Values estimated by a neural network for real and hypothetical materials

Calculations on C32H26La2O12 [P-1] with ML-r2SCAN + SOC yield an α (VB spin splitting) of 0.0000 eV Å. Calculations on Bi2PTe2 [R3m] with ML-r2SCAN yield a Young's modulus of elasticity of 35.7 GPa. With ML-r2SCAN + SOC, we obtain for strontium metaborate [Cc] a SOC-induced valence-band spin splitting of 0.18 meV. With ML-r2SCAN, we obtain for a neutral vacant Se site in Se2Si10Sr11 [C2/m] (Se-rich regime) an energy of formation with atoms fixed at their unrelaxed positions of 4.41 eV. With ML-r2SCAN, we obtain for Bi3InTe4 [I4/mmm] a reflectivity (450 nm) of 73.2 %. Calculations on the polar orthorhombic hafnia-type HfO2(110)–TiN(001) interface with ML-r2SCAN+rVV10 (remark: this method failed a lab check) yield an equilibrium wetting angle θeq of 94 degrees. With ML-r2SCAN, we obtain for Rh2Te [P4/nmm] a phonon contribution to the Helmholtz free energy (T = 100 K) of 21.5 meV/atom. Calculations on ScV2In2 [Cmcm] with ML-r2SCAN yield a width of the energy range where the principal components of Re ε differ in sign of 0.000 eV. With ML-r2SCAN, we obtain for O9Sr3Y4 [R3] a piezoelectric stress coefficient e33 maximized over crystal orientation of 0.56 C m⁻². With ML-r2SCAN, we obtain for Cu2Sr5W5 [C2/m] a reflectivity (633 nm) of 46.6 %. Calculations on BiLaO2Se [I-42m] with ML-HSE06 yield an index of refraction (n) of 2.67. Calculations on CaLi2O13PbV5 [P-4m2] with ML-r2SCAN+U yield a magnon energy bandwidth of 103 meV.